Predictions of a model fitted to DFT for real and hypothetical materials (not first-principles results):

According to an ML model of a learned potential, a-S₈₆Si₁₄ has a mass density ρm of 1.84 g/cm3.
At the ML-r2SCAN meta-GGA level, a-SiO₂/a-HfO₂ (oxide layer: 50% Ac + 50% P) (remark: a learned potential made the glass; this method failed a lab check; the HfO2 is largely crystalline) shows a ΔVT of -0.501 V.
According to ML-r2SCAN+rVV10, Zn₄KAs₃ [R-3m] has a modulus of elasticity in shear of 29.8 GPa.
At the ML-r2SCAN+rVV10 level, a neutral S monovacancy in LaCa₁₂Ba₄AsS₁₆ [I4/m] (S-rich growth conditions) shows a defect formation energy of 5.22 eV.